Predictions of a model fitted to DFT (not simulated directly)

trigonal Ag2InMg7 (space group P3m1)
functional: ML-r2SCAN meta-GGA
imaginary dielectric function ε_2 (interband only) at 1.5 eV: 23.7

triclinic Ga2Sn3W3 (space group P-1)
functional: ML-r2SCAN meta-GGA
imaginary dielectric function ε_2 (interband only) at 1.5 eV: 23.4